Calculated results with some random noise added

Formula	Symmetry	System	Theory	Remark	Result
Ge	-	defect pair of a substitutional P impurity and a substitutional C impurity (PGe–CGe)	approximate DFT-HSE06	-	pair binding energy (energy released on pairing) for C_Ge⁰ + P_Ge⁺ + e⁻ → (C_Ge–P_Ge)⁰ 0.02 eV
baddeleyite-type HfO2	-	defect pair of N at the O position and Mg at the Hf position (NO–MgHf)	approximate DFT-HSE06	-	ε(0/3-) − E_v 2.74 eV
4H-CSi	No. 186	defect pair of Sc at the Si position and Be at the Si position (ScSi–BeSi)	approximate DFT-HSE06	Be_Si–Sc_Si can rearrange into a lower defect	ε(-/2-) − E_v 0.89 eV
Si	-	defect pair of a C interstitial and a substitutional Bi impurity (C_i–Bi_Si)	approximate DFT-HSE06	the host may rearrange around Bi_Si–C_i(0); the host may rearrange around Bi_Si–C_i(-1)	ε(0/-) − E_v 0.31 eV
GaP	-	migration of the Pd interstitial, neutral charge state	approximate DFT-r2SCAN	-	E_m (3D) 0.55 eV
monoclinic HfO4Zr	No. 7	defect pair of Y at the Hf position and W at the Hf position (YHf–WHf), alloy in an ordered configuration	approximate DFT-HSE06	-	pair binding energy (energy released on pairing) for W_Hf⁰ + Y_Hf⁻ → (W_Hf–Y_Hf)⁻ 0.34 eV
wurtzite AlN	P63mc	Ca on Al's site next to Y on Al's site	approximate DFT-HSE06	-	pair binding energy (energy released on pairing) for Fermi level in the middle of the gap -0.25 eV
orthorhombic NiSi	-	migration of the F interstitial	approximate DFT-r2SCAN	-	migration barrier along [0 1 0] 0.5 eV
GaN	-	defect pair of As at the N position and As at the N position (AsN–AsN)	approximate DFT-HSE06	-	pair binding energy (energy released on pairing) for Fermi level at the valence band maximum 1.78 eV
theta-Al2O3	C2/m	Hf on Al's site next to Hf on Al's site	approximate DFT-HSE06	the host may rearrange around Hf_Al–Hf_Al(-1); the host may rearrange around Hf_Al–Hf_Al(-2)	ε(-/2-) − E_v 5.65 eV
monoclinic O2Zr	No. 14	defect pair of Y at the Zr position and Cl at the O position (YZr–ClO)	approximate DFT-HSE06	-	pair binding energy (energy released on pairing) for Cl_O⁺ + Y_Zr⁻ → (Cl_O–Y_Zr)⁰ 0.31 eV
alpha-quartz SiO2	P3221	Zr on Si's site next to a vacancy of Si	approximate DFT-HSE06	a lower state of Zr_Si–v_Si(+1) may be missing; Zr_Si–v_Si can rearrange into a lower defect	pair binding energy (energy released on pairing) for Zr_Si⁰ + V_Si⁰ + h⁺ → (Zr_Si–V_Si)⁺ 3.48 eV
anatase O2Ti	-	migration of the H interstitial, 1+ charge state	approximate DFT-HSE06	-	energy barrier for migration within the (0 0 1) plane 0.86 eV
monoclinic Ga2O3	-	defect pair of Li at the Ga position and Fe at the Ga position (LiGa–FeGa)	approximate DFT-HSE06	-	pair binding energy (energy released on pairing) for Fe_Ga⁰ + Li_Ga⁻ → (Fe_Ga–Li_Ga)⁻ 0.44 eV
GeO2	P3121	S migration by the interstitial mechanism, α-quartz, charge +2	approximate DFT-r2SCAN	-	E_m (3D) 1.06 eV
Sc2O3	Ia-3	Ga migration by the interstitial mechanism, bixbyite, charge +1	approximate DFT-r2SCAN	-	E_m (3D) 1.05 eV
tetragonal rutile O2Sn	-	defect pair of a H interstitial and N at the O position (H_i–N_O)	approximate DFT-HSE06	-	ε(+/0) − E_v 0.73 eV
zinc-blende CdTe	F-43m	Ag on Cd's site next to a vacancy of Cd	approximate DFT-HSE06	Ag_Cd–v_Cd(-3) is lower with its parts further apart; Ag_Cd–v_Cd can rearrange into a lower defect	E_c − ε(2-/3-) 0.68 eV
cubic O3Y2	-	defect pair of Ge at the Y position and Ca at the Y position (GeY–CaY)	approximate DFT-HSE06	the host may rearrange around Ca_Y(+1)	pair binding energy (energy released on pairing) for Ca_Y⁺ + Ge_Y⁺ → (Ca_Y–Ge_Y)²⁺ 1.05 eV
Cu2O	Pn-3m	Cl on O's site next to N on O's site	approximate DFT-HSE06	Cl_O–N_O can rearrange into a lower defect	pair binding energy (energy released on pairing) for Cl_O⁺ + N_O⁰ → (Cl_O–N_O)⁺ 0.35 eV
tetragonal SrTiO3	I4/mcm	interstitial H next to interstitial H	approximate DFT-HSE06	sensitive to the host's soft mode; the perfect host can distort, which the reference lacks	pair binding energy (energy released on pairing) for Fermi level at the host's own trapped hole's level -0.15 eV
ZnO	P63mc	S migration by the vacancy mechanism, wurtzite, on O's site, paired with a vacancy of O, charge +2	approximate DFT-r2SCAN	-	energy barrier for migration within the (0 0 1) plane 1.89 eV
diamond (C)	-	defect pair of the C self-interstitial and a substitutional B impurity (C_i–B_C)	approximate DFT-HSE06	-	pair binding energy (energy released on pairing) for Fermi level in the middle of the gap 0.56 eV
h-BN	No. 194	defect pair of C at the B position and Al at the B position (CB–AlB)	approximate DFT-HSE06	-	pair binding energy (energy released on pairing) for Al_B⁻ + C_B⁰ → (Al_B–C_B)⁻ 0.19 eV